Output of a DFT surrogate for materials that may not exist (not first-principles results)

[ML-r2SCAN meta-GGA] Hf6Zr6Sn2N11 (P4mm): predicted band gap Eg = 0.00 eV
[ML-r2SCAN meta-GGA] Li4TaSb3O12 (No. 146), Sb and Ta on each other's sites, charge: 0: close anti-site pair energy = -0.02 eV
[an ML model of the study of adsorption in HSE06+D4 (starting from r2SCAN's structures)] SrYAl3O7 (Cmm2), (001) surface: energy of adsorption of OH from the D4-corrected HSE06 hybrid functional = 0.47 eV
[ML-r2SCAN meta-GGA] (10-1)-oriented SrCaYRuO6 surface (No. 4): VBM depth below vacuum = 4.90 eV
[ML-r2SCAN with HSE06 band edges] MoB on AlGaN2(10-10) (remark: this method failed a lab check): barrier height ΦBn = 1.84 eV
[ML-r2SCAN meta-GGA] Zr2Sc4GaFe (No. 129): bulk elastic modulus = 76 GPa
[ML-r2SCAN+rVV10] tetragonal MgF2(100)/cubic Li2S(111) stack (remark: this method failed a lab check): interfacial work of separation = 0.32 J m⁻²
[ML-HSE06 hybrid DFT] Hf3Co2H2As4 (Pm): predicted band gap Eg = 0.00 eV